Surrogate-model predictions for known or invented materials:

crystal	symmetry	case	functional	remark	result
Mg-Pt-Au compound Mg₈PtAu₂	C2/m	-	ML-r²SCAN	-	bulk modulus B0 64 GPa
Lu₂ScGa₃O₉ (lutetium scandium gallium oxide)	C2	-	ML-r2SCAN, averaged at 300 K, over all directions	-	⟨mh*⟩ 4.2 mₑ
monolayer WSe2 on Au(111)	-	-	ML-r2SCAN+rVV10 with HSE06 band edges	this method failed a lab check	n-type Schottky barrier 0.93 eV
InGa2Se4	Imm2	In and Se on each other's sites, charge: 0	ML-r2SCAN+rVV10	-	formation energy of a close antisite pair 3.16 eV
PdS (palladium monosulfide)	R3̄m	-	ML-r²SCAN	-	electron-phonon resistivity at 300 K 24.1 micro-ohm cm
Al₂Se₃ (dialuminum triselenide)	Pnma	point defect V_Se, in the growth that favours it most	ML-r2SCAN+rVV10 with HSE06 band edges	further charges may be stable	formation energy with the Fermi level at midgap 1.62 eV
Pt₂Sn₂SeS	P2₁	-	ML-r²SCAN	-	shear modulus 61 GPa
MgWO₄ (magnesium wolframate)	P1	-	ML-r2SCAN, quasi-harmonic to first order	-	mean linear thermal expansion coefficient at room temperature from r2SCAN 8.0 ppm/°C
Na2SrMg(PO4)2	P-3	(10-10) surface, from the bulk band edges	ML-HSE06	-	ionisation energy 6.77 eV
MnGaGeO₅	Amm2	-	ML-r2SCAN+U and HSE06	-	static k value 9.2
Ba₅Bi₆O₁₈ (barium bismuth oxide)	R3̄	-	ML-HSE06	without LO-TO splitting	top zone-centre optical mode 595 cm-1
PbHfO₃/K₀.₅Ag₀.₅Ta₀.₂₅Nb₀.₇₅O₃, strained to BaSn₀.₂₅Ti₀.₇₅O₃ (001)	-	-	an ML model of a dielectric-dependent hybrid + spin-orbit coupling	this method failed a lab check	Ec(K₀.₅Ag₀.₅Ta₀.₂₅Nb₀.₇₅O₃) - Ec(PbHfO₃) -0.81 eV